Estimated by a model fitted to DFT

3C-SiC, V_Si-mediated Ti_Si diffusion, net charge 0 by ML-estimated HSE -> migration barrier 5.21 eV